Surrogate-model predictions

formula & method & remark & work of separation [J/m²] \\
\hline
TmMg (110)/Ca$_{4}$P$_{2}$O (001) stack & ML-predicted r2SCAN+rVV10 & this method failed a lab check: work of separation & 1.07 \\
Ta$_{5}$Si$_{3}$ (110)/MgCu$_{2}$ (111) stack & ML-predicted r2SCAN+rVV10 & - & 3.62 \\
MoSi$_{2}$ (001)/CoSn$_{2}$ (101) stack & ML-predicted r2SCAN+rVV10 & - & 1.98 \\
P63/mmc Hf(0001) on Fm-3m RbF(100) & ML-predicted r2SCAN+rVV10 & this method failed a lab check: work of separation & 0.82 \\
TaB (001)/LiPd (10$\bar{1}$0) stack & ML-predicted r2SCAN+rVV10 & - & 3.82 \\
Ti$_{2}$N (110)/4H SiC (10$\bar{1}$0) stack & ML-predicted r2SCAN+rVV10 & this method failed a lab check: work of separation & 4.42 \\
P4/mmm TaRu(101) on I-42d AgGaSe2(101) & ML-predicted r2SCAN+rVV10 & this method failed a lab check: work of separation & 2.04 \\
Nb$_{3}$Ge (111)/Re (0001) stack & ML-predicted r2SCAN+rVV10 & - & 4.2 \\
TaN (11$\bar{2}$0) (P$\bar{6}$2m)/TiB$_{2}$ (10$\bar{1}$1) stack & ML-predicted r2SCAN+rVV10 & - & 2.73 \\
MoC (10$\bar{1}$0)/Po (100) stack & ML-predicted r2SCAN+rVV10 & - & 1.08 \\
NbRuSb (100)/RuSe$_{2}$ (100) stack & ML-predicted r2SCAN+rVV10 & - & 2.27 \\
Pbam Ru5Si3(110) on P4/nmm AgLaOS(001) & ML-predicted r2SCAN+rVV10 & this method failed a lab check: work of separation & 2.14 \\